These calculated values have been blurred a little, so none is exact.

[approximate PBE0] The metastable trap level E$_{t}$ − E$_{v}$ (4+/3+) for a N-on-O substitution (NO) in rutile GeO$_{2}$ (P4$_{2}$/mnm, tetragonal) (remark: the host may rearrange around N_O(+4)) is 1.18 eV.
The approximate hybrid DFT (HSE06) value of the metastable acceptor ionization energy (0/−) for a Ge-on-Zr substitution next to a C-on-O substitution (GeZr–CO) in monoclinic O$_{2}$Zr is about 3.6 eV.
The approximate hybrid DFT (HSE06) number for the metastable trap level E$_{t}$ − E$_{v}$ (4+/3+) of a La-on-Zr substitution next to a C-on-O substitution (LaZr–CO) in monoclinic O$_{2}$Zr (P2$_{1}$/c, monoclinic) is 2.54 eV.
Applied to O on As's site next to a vacancy of As in zinc-blende GaAs (F-43m) (remark: O_As–v_As(-2) can rearrange into a lower defect; the host may rearrange around O_As–v_As(-2); O_As–v_As can rearrange into a lower defect), approximate DFT (r2SCAN) gives the metastable trap level E$_{t}$ − E$_{v}$ (−/2−) as 0.42 eV.
For a vacancy on the O sublattice next to a Si-on-Hf substitution (VO–SiHf) in baddeleyite-type HfO$_{2}$, the approximate hybrid DFT (HSE06) metastable trap level E$_{t}$ − E$_{v}$ (2+/+) is about 4.28 eV.
The approximate DFT (r2SCAN) result for the metastable trap level E$_{t}$ − E$_{v}$ (+/0) of an interstitial H atom next to a Mg-on-Zr substitution (H$_{\mathrm{i}}$–Mg$_{\mathrm{Zr}}$) in monoclinic O$_{2}$Zr (remark: the host may rearrange around Mg_Zr–H_i(+1)) is about 0.3 eV.
This section concerns an interstitial H atom next to an O-on-N substitution (H$_{\mathrm{i}}$–O$_{\mathrm{N}}$) in GaN, whose metastable trap level E$_{t}$ − E$_{v}$ (+/0) in approximate hybrid DFT (HSE06) is about 1.18 eV.
Evaluating the metastable trap level E$_{t}$ − E$_{v}$ (+/0) for a vacancy of Ti next to interstitial H in tetragonal SrTiO3 (I4/mcm) (remark: sensitive to the host's soft mode; the perfect host can distort, which the reference lacks; the host may rearrange around v_Ti–H_i(+1); the host may rearrange around v_Ti–H_i(0)) with approximate DFT (r2SCAN) gives 0.62 eV.
The approximate DFT (r2SCAN) number for the metastable trap level E$_{t}$ − E$_{v}$ (3+/2+) of an oxygen divacancy (VO–VO) in sinoite (N$_{2}$OSi$_{2}$) is 0.08 eV.
Property: metastable trap level E$_{t}$ − E$_{v}$ (−/2−); system: C on Al's site next to Hf on Al's site in α-Al2O3 (R-3c) (remark: C_Al–Hf_Al(-2) has rearranged away from the named sites); approximate hybrid DFT (HSE06) value: 5.01 eV.
Applied to an interstitial H atom next to an Al-on-Zn substitution (H$_{\mathrm{i}}$–Al$_{\mathrm{Zn}}$) in TeZn, approximate hybrid DFT (HSE06) gives the metastable trap level E$_{t}$ − E$_{v}$ (2+/+) as 0.79 eV.
